crystal  symmetry  method  estimated band gap [eV]
La₂Y₃Al₂BiO₂  R3̄m  ML-r2SCAN  0.00
Mn₂RhGa  P6₃/m  ML-r2SCAN  0.00
copper metavanadate (CuV₂O₆)  P1̄  ML-r2SCAN  1.22
Sr6BeN  C2/m  ML-r²SCAN+rVV10  0.00